A fitted model's guesses (not first-principles results).

Calculations on a H interstitial defect in NaSmSe$_{2}$ (R-3m, #166) (optimal growth conditions for forming the defect) with ML-r2SCAN+rVV10 with HSE06 band edges (remark: further charges may be stable) yield a defect formation energy at mid-gap of 1.84 eV.
With ML-r2SCAN+rVV10 with HSE06 band edges, we obtain for monolayer PtTe2 on CuZn(110) (remark: this method failed a lab check) an n-type barrier height of 0.75 eV.
Calculations on Nb$_{3}$Te on Ge (001) with ML-r2SCAN with HSE06 band edges (remark: this method failed a lab check) yield an n-type barrier height of 0.57 eV.
With ML-r2SCAN on a learned potential's paths, we obtain for O diffusion via vacancies in TmCuO$_{2}$ (P2/c, #13) (ion charge: -2, path: the easiest) a migration barrier of 1.31 eV.
With ML-r²SCAN, we obtain for the (100) surface plane of ZrSr$_{2}$ (P4$_{2}$/mmc, #131) an electron work function of 2.56 eV.
With ML-r2SCAN+rVV10, we obtain for BL GdCl$_{3}$ (remark: this method failed a lab check) a work of separation W$_{sep}$ of 0.256 J m⁻².
With ML-r2SCAN with HSE06 band edges, we obtain for Nd vacancy in Rb5Nd4Ge4O16F (I-4) (remark: further charges may be stable; 4f levels left out) a charge-state transition level (0/−) referenced to the VBM of 1.41 eV.
Calculations on ScAl$_{2}$Ga$_{3}$Sb$_{6}$ (Pna2$_{1}$, #33) with ML-r²SCAN yield an ε$_{∞}$ of 13.3.
With ML-r²SCAN, we obtain for a dilute Mn impurity in face-centered cubic Rh a dissolution energy from the elemental solute of -0.84 eV.
With ML-r²SCAN, we obtain for AuTa in contact with amorphous SiO$_{2}$ (remark: a learned potential made the glass) a rigid work of separation of 0.33 J m⁻².
With ML-r2SCAN+rVV10, we obtain for Cs$_{3}$SbTe$_{4}$ (Pnma, #62) a rigidity modulus of 5.4 GPa.
Calculations on the (001) surface plane of Sr$_{3}$Pd$_{2}$Al$_{2}$ (Pbcm, #57) with ML-r²SCAN yield an E$_{surf}$ of 0.71 J m⁻².
Calculations on the (130) surface plane of KY$_{2}$CuSe$_{4}$ (Cmcm, #63) with ML-r²SCAN yield an ionization potential of 4.51 eV.
Calculations on Cu(001) on TiSi2(010) (C54 structure) with ML-r2SCAN+rVV10 (remark: this method failed a lab check) yield a W$_{sep}$ of 3.13 J m⁻².
With ML-r²SCAN, we obtain for YRh$_{2}$ on InAs (110) an interface energy of 0.16 J m⁻².
Calculations on cubic Al (110)/tetragonal InGaAs$_{2}$ (001) [zincblende (100)] with ML-r2SCAN+rVV10 with HSE06 band edges (remark: this method failed a lab check) yield an n-type barrier height of 0.15 eV.
Calculations on a SiGe$_{3}$ channel with an amorphous B$_{0.8}$Ta$_{0.2}$O$_{1.7}$ dielectric with ML-r2SCAN with hybrid band edges (remark: a learned potential made the glass; this method failed a lab check) yield a conduction band offset of B$_{0.8}$Ta$_{0.2}$O$_{1.7}$ with respect to SiGe$_{3}$ of 2.30 eV.
With an ML model of the study of a defect (r2SCAN+rVV10, against HSE06's band edges), we obtain for a H interstitial defect in PbNb$_{2}$Mo$_{4}$S$_{12}$ (Pnnm, #58) (remark: further charges may be stable) an energy of formation of the defect with the Fermi energy at the gap centre, in the growth limit that favours it of 1.43 eV.
With an ML model of the study of a defect (r2SCAN, against HSE06's band edges, with one trapped carrier's self-interaction removed), we obtain for Pb on the Tm site in Tm$_{2}$S$_{3}$ (P2$_{1}$/m, #11) (remark: further charges may be stable) an energy of formation of the defect with the Fermi energy at the gap centre, in the growth limit that favours it of 0.75 eV.
With ML-r²SCAN, we obtain for amorphous Co$_{0.72}$W$_{0.14}$B$_{0.14}$ (remark: a learned potential made the glass) a formation energy per atom of 0.13 eV per atom.
Calculations on Sc3CdInS9 (P-1) with ML-r2SCAN+rVV10 yield a hole effective mass of 1.33 m_0.
With ML-r2SCAN+rVV10, we obtain for CsNaBr$_{3}$ (R-3, #148) a hole effective mass of 5.4 m_0.
Calculations on cubic YbHg (110) on a cubic TiRu (100) substrate with ML-r2SCAN+rVV10 (remark: this method failed a lab check) yield a W$_{sep}$ of 3.01 J m⁻².
With ML-r²SCAN, we obtain for Sr$_{2}$Mg$_{3}$O$_{5}$ (P-1, #2) an electronic dielectric permittivity ε$_{el}$ (r2SCAN meta-GGA) of 3.26.
With ML-r2SCAN+rVV10 with HSE06 band edges, we obtain for Pb on Tl's site in Tl2RaS2 (R-3m) (in the growth that favours it most) (remark: further charges may be stable) a defect formation energy at mid-gap of 0.38 eV.
Calculations on cubic Au (111)/cubic Cu$_{3}$VSe$_{4}$ (110) with ML-r2SCAN+rVV10 with HSE06 band edges (remark: this method failed a lab check) yield an n-type barrier height of 1.01 eV.
With ML-r²SCAN, we obtain for the (100) surface of Mo8Co3 (P4) an E$_{surf}$ of 2.96 J m⁻².
With ML-r2SCAN with HSE06 band edges, we obtain for Pd$_{3}$P on Si (001), with segregated Pt (remark: this method failed a lab check) an n-type barrier height of 0.65 eV.
With ML-r²SCAN, we obtain for PdPb$_{2}$ on AlN (10-10) an interface energy of 2.16 J m⁻².
With ML-r2SCAN with HSE06's shift, we obtain for amorphous Ge$_{0.03}$Si$_{0.16}$Sb$_{0.4}$Te$_{0.41}$ (remark: a learned potential made the glass; this method failed a lab check) an estimated Tauc-plot optical bandgap of 0.57 eV.
With ML-r2SCAN+rVV10, we obtain for amorphous Sn$_{0.84}$In$_{0.12}$Mg$_{0.04}$O$_{1.9}$ (remark: a learned potential made the glass) an E-modulus of 127 GPa.
With ML-r2SCAN+rVV10, we obtain for C13H12ClBrO (P21) a hole effective mass of 8.1 m_0.